These calculated values have been blurred a little, so none is exact.

The approximate r2SCAN meta-GGA value of the unrelaxed work of separation for Ta3Ir on amorphous HfO2 (remark: a learned potential made the glass) is about 3.4 J m⁻².
The approximate r2SCAN+rVV10 result for the unrelaxed work of separation W_sep of the monolayer GeS/VTe2 interface is about 0.50 J m⁻².
Within the approximate r2SCAN+rVV10 approximation, the unrelaxed work of separation W_sep for the monolayer MoSi2N4/PtTe2 interface takes the value about 0.08 J m⁻².
The unrelaxed work of separation W_sep obtained with approximate r2SCAN+rVV10 for the monolayer GeS/Ag(100) interface is about 0.9 J m⁻².
What does approximate r2SCAN+rVV10 give for the unrelaxed work of separation W_sep of the monolayer MoSe2/Pd(111) interface? about 1.6 J m⁻².
The unrelaxed work of separation obtained with approximate r2SCAN meta-GGA for crystalline Ta3NbN4 on amorphous Al2O3 with 4.5 O/nm² between them (remark: a learned potential made the glass) is 4.1 J m⁻².
Estimated unrelaxed work of separation for crystalline HfC on an a-Al2O3 substrate, with 4.5 interfacial O atoms per nm² (remark: a learned potential made the glass) (approximate r2SCAN meta-GGA): about 2.91 J m⁻².
Our approximate r2SCAN+rVV10 estimate of the unrelaxed work of separation W_sep for the monolayer WSe2/Zn(0001) interface is about 0.75 J m⁻².
The approximate r2SCAN meta-GGA number for the unrelaxed work of separation of largely disordered MgRu on amorphous HfO2 with 7 O/nm² between them (remark: a learned potential made the glass) is about 4.7 J m⁻².
Question: For the monolayer BiOBr/HfSiS interface, what is the unrelaxed work of separation W_sep in approximate r2SCAN+rVV10? Answer: 0.4 J m⁻².
Entry for TaW on an a-HfO2 substrate (remark: a learned potential made the glass): approximate r2SCAN meta-GGA unrelaxed work of separation = 3.27 J m⁻².
Method: approximate r2SCAN meta-GGA; property: unrelaxed work of separation; structure: Au3Ni on an a-HfO2 substrate (remark: a learned potential made the glass); value: about 0.61 J m⁻².
With the approximate r2SCAN meta-GGA functional, the unrelaxed work of separation for Mo3Tc on an a-HfO2 substrate (remark: a learned potential made the glass) works out to 2.5 J m⁻².
Checked the approximate r2SCAN meta-GGA unrelaxed work of separation for Sn3Mo on an a-Al2O3 substrate (remark: a learned potential made the glass) and got about 0.8 J m⁻².
For the monolayer α-In2Se3 (octahedral In down)/Zr(0001) interface (remark: the sheet didn't stay whole), approximate r2SCAN+rVV10 gives the unrelaxed work of separation W_sep as 5.41 J m⁻².
